These calculated values have been blurred a little, so none is exact

[approximate HSE06] beta-silicon nitride, Vac(N)-B(Si) pair: Eb (neutral pair from neutral constituents, positive = bound) = 4.86 eV
[approximate HSE06] 2H-tungsten diselenide, Re(W)-Cl(Se) pair (remark: the donor level of Re_W is probably too deep): Eb (Fermi energy at mid-gap, positive = bound) = -0.09 eV
[approximate HSE06] sapphire (alumina), Zn(Al)-N(O) pair (remark: N_O–Zn_Al(+4) may not be converged): Eb ((N(O)–Zn(Al))⁴⁺ formed from N(O)³⁺ + Zn(Al)⁺, positive = bound) = 2.07 eV
[approximate HSE06] 2H-MoS2 in P63/mmc, Ta on Mo's site next to a vacancy of Mo: Eb ((Ta(Mo)–Vac(Mo))⁻ formed from Ta(Mo)⁻ + Vac(Mo)⁰, positive = bound) = -0.2 eV
[approximate HSE06] β-Ga2O3 in C2/m, Li on Ga's site next to interstitial Li: Eb (neutral pair from neutral constituents, positive = bound) = 3.92 eV
[approximate HSE06] hexagonal lanthanum oxide in P-3m1, trigonal, Zr(La)-Ge(La) pair: Eb ((Ge(La)–Zr(La))²⁻ formed from Ge(La)³⁻ + Zr(La)⁺, positive = bound) = 0.59 eV
[approximate HSE06] IGZO in P2/m, monoclinic, Vac(In)-Al(Ga) pair, chemically ordered alloy (remark: Al_Ga–v_In(-2) can rearrange into a lower defect; Al_Ga–v_In can rearrange into a lower defect): Eb ((Al(Ga)–Vac(In))²⁻ formed from Al(Ga)⁰ + Vac(In)²⁻, positive = bound) = -0.45 eV
[approximate HSE06] m-hafnium oxide, In(Hf)-Ca(Hf) pair (remark: the host may rearrange around Ca_Hf–In_Hf(0); the host may rearrange around Ca_Hf(0)): Eb ((Ca(Hf)–In(Hf))⁰ formed from Ca(Hf)⁰ + In(Hf)⁰, positive = bound) = 0.43 eV
[approximate HSE06] monoclinic zirconia in P21/c, monoclinic, Nb(Zr)-Mg(Zr) pair: Eb ((Mg(Zr)–Nb(Zr))⁻ formed from Mg(Zr)²⁻ + Nb(Zr)⁺, positive = bound) = 0.31 eV
[approximate HSE06] diamond cubic Si in Fd-3m, S on Si's site next to Sb on Si's site: Eb ((S(Si)–Sb(Si))⁺ formed from S(Si)⁰ + Sb(Si)⁺, positive = bound) = 1.21 eV
[approximate HSE06] wurtzite zinc oxide, Vac(Zn)-Sn(Zn) pair: Eb ((Sn(Zn)–Vac(Zn))⁺ formed from Sn(Zn)²⁺ + Vac(Zn)⁻, positive = bound) = 1.59 eV
[approximate HSE06] 2H-WS2 in P63/mmc, Cl on S's site next to Nb on W's site: Eb (Fermi energy at the valence band edge, positive = bound) = 0.55 eV